// FeRb₉Te₆: ML-estimated Vickers hardness H_V is 0.501 GPa